{"formula": "Mg10NbGa6Pt12", "sg": "P2/m", "xc": "ML-r²SCAN", "interband contribution to ε2 at 0.75 eV": 60}